Estimates, from a fitted model

# ML-estimated enthalpy of formation [eV/atom]; ML-estimated room-temperature thermal conductivity [W/(m K)]; ML-estimated Young modulus [GPa]; ML-estimated H_V [GPa]
KSe, -1.10 1.1 23 0.69
CI₃F (Pnma), -0.21 1.0 12 0.95
Sc₅₄Fe₁₇, -0.16 4.2 80 2.67
BaH₄SO₆ (C2/c), -1.75 1.1 33 1.16
K6V2C3S2O20, -2.02 1.3 35 1.88
CuZrTa₂O₈, -2.88 2.5 190 9.7
Si₃Os (P4₂/mnm), -0.24 16 270 11.6
Zr₀.₂Sc₀.₈Si₁.₆₇, -0.69 20 190 8.0
lutetium(III) bromide (LuBr₃), -2.12 1.5 24 0.72
CaI, -1.55 12 31 0.77
AlFeRh2, -0.65 46 210 5.1
LaAl₀.₁₂Ni₄.₈₈ (P6/mmm), -0.27 32 160 5.1
Cs₂NaPrCl₆ (Fm-3m), -2.49 0.67 26 0.72
IrInO₄, -1.23 12 210 11.4
Hf₅Bi₃, -0.41 3.7 110 3.06
Eu2N2O2, -2.11 5.5 140 7.1
NH₄Fe(SO₄)₂, -1.24 1.8 46 2.25
GaRh₂, -0.48 14 190 4.25
SmAs66, -0.03 5.7 67 1.74
Zr₃Ge, -0.62 9 160 8.3
LuNi (Pnma), -0.45 26 90 3.87
Te₃P, 0.07 1.7 24 1.11
Al2Ni, -0.47 90 140 7.5
Nd₂Ta₈H₂TeO₂₆, -2.91 1.5 170 8.9